Rough figures, taken from calculations and perturbed at random.

For an interstitial lithium impurity at the film-substrate interface of Si₀.₅Ge₀.₅ on Si(111) (0.65×10¹⁴ per cm²) (remark: the alloy is an ordered stand-in), the energy to transfer the dopant from the Si₀.₅Ge₀.₅ interior to the interface expected from approximate r2SCAN is about 0.05 eV.
The approximate HSE06 number for the ε(0/+) − Ev of the Be–Li complex (BeGa–LiGa) in β-Ga₂O₃ (C2/m) (remark: the host may rearrange around Be_Ga–Li_Ga(+1)) is about 0.4 eV.
The approximate r²SCAN+rVV10 with HSE06 band edges prediction for the Ec(top layer) - Ec(bottom layer) of monolayer MoTeS stacked on monolayer HfSeS is about -0.1 eV.
Note on a tetragonal Pb₂ZrTiO₆(110) [perovskite (100)]/rhombohedral NaLuS₂(10-14) stack: Ev(film) - Ev(substrate) with approximate r²SCAN+rVV10 with HSE06 band edges is about 1.43 eV.
We consider the In₀.₅Al₀.₅As/In₀.₅Ga₀.₅As(001) heterostructure with an interfacial As atom replaced by C (1.44×10¹⁴ per cm²), for which the approximate HSE06 dopant energy on the As sublattice deep inside In₀.₅Ga₀.₅As, relative to the primary interface site is about 0.21 eV.
The approximate r2SCAN data give the ε(−/0) − Ev for the C–Se complex (CS–SeS) in 2H-MoS₂ (P6₃/mmc) (remark: C_S–Se_S(-1) has its parts in two layers) as about 0.53 eV.
The entry for the C–Zr complex (CAl–ZrAl) in corundum (Al₂O₃) records the approximate PBE0 Eb (> 0 is attractive) for (C_Al-Zr_Al) (q = +2) formed from C_Al (q = +1) + Zr_Al (q = +1) as 0.05 eV.
For substitutional Zn on the Ga or In site at the In₀.₅Ga₀.₅As/InP(001) heterointerface (1.43×10¹⁴ per cm²), the approximate HSE06 energy to transfer the dopant from the In₀.₅Ga₀.₅As interior to the interface is about 0.04 eV.
The approximate PBE0 data give the Eb (> 0 is attractive) for (La_Zr-P_Si) (q = -2) formed from La_Zr (q = -1) + P_Si (q = -1) for the La–P complex (LaZr–PSi) in O₄SiZr (I4₁/amd) as about 0.34 eV.
Checked the approximate HSE06 with spin–orbit coupling segregation energy with respect to a bulk site for B_i in the film of the a-Pt₀.₅₀Si₀.₅₀/Si contact stack (site 1, coordination shell of 2 Pt, sample #3) and got about 0.23 eV.
System: the C–C complex (CO–CO) in HfO₄Zr (Pc, an ordered alloy) (remark: the host may rearrange around C_O–C_O(+6); C_O–C_O(+6) may not be converged; a level of C_O–C_O may be missing); functional: approximate HSE06; metastable Ec − ε(6+/7+): about 4.61 eV.
Within the approximate PBE0 approximation, the Eb (> 0 is attractive) for (La_Hf-Mg_Hf) (q = -3) formed from La_Hf (q = -1) + Mg_Hf (q = -2) for La on Hf's site next to Mg on Hf's site in HfO2 (Pca21) takes the value about 0.04 eV.
What does approximate r²SCAN+rVV10 give for the energy per unit area to separate the interface into unrelaxed slabs of monolayer SnSe on W(100) (remark: the sheet didn't stay whole)? about 4.74 J/m².
For a system consisting of migration of the K interstitial in ordered crystalline GaInO₄Zn (charge state +1) (remark: r2SCAN's barrier changed by -0.36 eV from the smaller supercell to the larger, so it may not be converged in the cell's size; In r2SCAN a form with the displaced host atom further from the guest, or the host further rearranged, lies up to 0.2 eV below the lowest compact form), the approximate HSE06 Em along [0 1 0] is 1.41 eV.
According to approximate r2SCAN, the energy to transfer the dopant from the GaAs interior to the interface for substitutional Cd on the Al or Ga site at the Al₀.₅Ga₀.₅As/GaAs(001) heterointerface (1.56×10¹⁴ per cm²) equals 0.0 eV.
The metastable Ec − ε(+/2+) for P on Si's site next to P on Si's site in alpha-quartz SiO2 (P3221), according to approximate HSE06, is about 2.98 eV.
In the approximate r2SCAN description of migration of the N_C–V_C pair in diamond-cubic C (charge state 0, unpaired electrons: 1), the E_mig for 3D diffusion is 5.51 eV.
